# Output of a DFT surrogate for real and hypothetical materials (not first-principles results)

Q: What does ML-r²SCAN+rVV10 with HSE06 band edges give for S-site Cl (Cl_S) in germanium disulfide (GeS2) [I4_1/acd] (remark: further charges may be stable)?
A: The (0/-) CTL above the VBM is 2.2 eV.

Task: estimate the ML-HSE06, on the structure from r²SCAN+U result for CaLaFeMoO6 [Pc].
Answer: optical permittivity ε_opt 6.2

Task: estimate the ML-r²SCAN result for the (1 1 2) surface plane of Sr2Pd4Al3Sn [P-4m2].
Answer: workfunction 3.6 eV

Q: What does an ML model of a learned potential give for amorphous Sb34Ge13S53?
A: The mass density is 3.9 g/cc.

Task: estimate the ML-r²SCAN+rVV10 result for the (120) surface of MgGa2SiP4 [Pmn21].
Answer: surface energy 0.9 J/m²

Task: estimate the ML-r²SCAN result for LiY(CO3)2 [C2/c].
Answer: mh 4 m_e

Q: What does ML-r²SCAN+rVV10 with HSE06 band edges give for a MoSi2 (110)/Mg2Ge (110) stack (remark: this method failed a lab check)?
A: The electron Schottky barrier is 0.1 eV.

Q: What does ML-r²SCAN with HSE06 band edges give for an YNi contact to InGaAs2 (110) (remark: this method failed a lab check)?
A: The electron Schottky barrier is -0.2 eV.

Q: What does ML-r²SCAN+rVV10 give for PbZn(BO3)2 [R-3]?
A: The mh is 1.9 m_e.

Task: estimate the ML-r²SCAN result for NbNi3 on Si(001), with segregated Sn.
Answer: interfacial energy σ 0.3 J/m²

Task: estimate the ML-r²SCAN result for Y4PS3 [Cmmm].
Answer: Drude plasma frequency 4.8 eV

Q: What does ML-r²SCAN give for the (0001) surface of TiPdSn [P63/mmc]?
A: The ΔE_H* (r2SCAN) is -0.1 eV.

Q: What does ML-r²SCAN give for Ba2Y3Mg2ScAl8 [P1]?
A: The ΔEf is -0.3 eV atom⁻¹.

Task: estimate the ML-r²SCAN result for the (10-10) surface plane of DyPdSb [P6_3mc].
Answer: surface energy 1.3 J/m²

Q: What does ML-r²SCAN give for HfCo3Pt2 [R-3m]?
A: The G is 81 GPa.

Q: What does ML-r²SCAN+rVV10 give for a-(B0.68Al0.32)2O3 (remark: a learned potential made the glass)?
A: The mass density is 2.2 g/cc.